About these data: all values are estimated by a machine-learned model of the named method and are neither calculated nor measured. Some random noise has been added.

Within estimated r2SCAN, the interfacial segregation energy (energy at the preferred interface site, taking the semiconductor interior as zero) for the CoSi2 (fluorite type)/Ge(111) heterointerface hosting the B_Ge substitutional defect (remark: an idealized interface) comes to 0.3 eV.
The short answer is that the estimated r2SCAN minimum segregation energy (interface minus semiconductor interior, at the most favourable site) for the Al_i defect where a-Dy2O3 meets SiGe(001) (remark: an idealized interface; a learned potential made the glass) is -5.09 eV.
Estimated bulk-to-interface segregation energy for an extra Co atom between lattice sites at the junction of Nb3Ge and SiGe(110) (remark: an idealized interface) (estimated r2SCAN): -2.27 eV.
With the estimated r2SCAN functional, the interfacial segregation energy for the Li_i defect at an interface site in the Ti3Sb (relaxed from COD 1531827)/Si(001) stack (remark: an idealized interface) works out to -0.61 eV.
If estimated r2SCAN is used for the HfGe2 (C49)/Si(001) heterointerface hosting the Bi_Si substitutional defect (remark: an idealized interface), the resulting segregation energy (best interface site versus semiconductor bulk, negative values favour pile-up) is about -1.1 eV.
Using estimated r2SCAN, we find that the segregation energy (minimum dopant energy over interface sites minus its energy within the semiconductor) for one Bi atom in place of a host Si atom at the buried interface of HfRu-covered Si(001) (remark: an idealized interface) is -1.02 eV.
If you need the interfacial segregation energy for a single Co interstitial at the interface of Zr5Ge3 (Mn5Si3 type) on Si(001) (remark: an idealized interface), estimated r2SCAN gives -3.6 eV.
Based on estimated r2SCAN, the interface segregation energy for B at a site normally held by Si sitting between the Ba film and the Si(001) surface (remark: an idealized interface) is estimated at about -0.33 eV.
Checked the estimated r2SCAN interfacial segregation energy for a single Ru interstitial in the interfacial region of Rh2Si/Si(111) (remark: an idealized interface) and got -1.9 eV.
Applied to an interstitial B atom at the junction of a-Nb0.9Ti0.1O2.45 and SiGe(001) (remark: an idealized interface; a learned potential made the glass), estimated r2SCAN gives the dopant segregation energy (positive if the dopant prefers the semiconductor interior to every interface site) as -3.9 eV.
Estimated dopant segregation energy for a substitutional In atom at the SiGe(001) face beneath a layer of V5Si3 (remark: an idealized interface) (estimated r2SCAN): -0.45 eV.
The estimated r2SCAN data give the best-site segregation energy (interface minus semiconductor interior) for the Hf interstitial at the Gd/Si(001) interface (remark: an idealized interface) as -2.0 eV.
